{"formula": "Pt(110)/PtTe2 monolayer junction", "xc": "ML-r²SCAN+rVV10", "work per unit area to rigidly separate the interface [J/m2]": 2.17}
{"formula": "Ir(111)/ZrS2 monolayer junction", "xc": "ML-r²SCAN+rVV10", "work per unit area to rigidly separate the interface [J/m2]": 1.67}